## C$_{6}$H$_{7}$N$_{5}$O$_{4}$S (space group P2$_{1}$, monoclinic)
ML-r²SCAN+rVV10 results
energy spacing of the two uppermost valence bands: 0.001 eV

## C14H14BrSb3O2 (space group P21)
ML-r²SCAN+rVV10 results
energy spacing of the two uppermost valence bands: 0.002 eV

## BaCo2F8 (space group C2)
ML-DFT (r2SCAN) results
energy spacing of the two uppermost valence bands: 0.025 eV

## Si$_{20}$S$_{2}$F$_{14}$ (space group C2/m, monoclinic)
ML-r²SCAN+rVV10 results
energy spacing of the two uppermost valence bands: 0.283 eV

## C16H12N2O6Zn (space group P-1)
ML-r²SCAN+rVV10 results
energy spacing of the two uppermost valence bands: 0.047 eV

## C$_{7}$H$_{8}$AgTa$_{3}$O$_{4}$ (space group P$\bar{1}$, triclinic)
ML-r²SCAN+rVV10 results
energy spacing of the two uppermost valence bands: 0.113 eV

## Nb2TeSBr2 (space group Imm2)
ML-DFT (r2SCAN) results
energy spacing of the two uppermost valence bands: 0.224 eV

## SrGeN2 (space group Pbca)
ML-DFT (r2SCAN) results
energy spacing of the two uppermost valence bands: 0.000 eV